# Values estimated by a neural network for materials that may not exist

Cs2Na4Be2O5 (Pmm2) | ML-r2SCAN | average electron effective mass 0.45 m_e
Ti(0001) on BaWO4(101) (scheelite type) | ML-r²SCAN+rVV10 (remark: this method failed a lab check) | work of separation 1.39 J/m^2